ML estimates for real and hypothetical materials:

ML-r2SCAN+rVV10 with HSE06 band edges run on Gd3NbO7(010) [Cmcm]/TeO3(0001) [R-3c] heterointerface, lattice match 2 (remark: 4f levels left out) finished: valence band offset Ev(Gd3NbO7) − Ev(TeO3) = 1.73 eV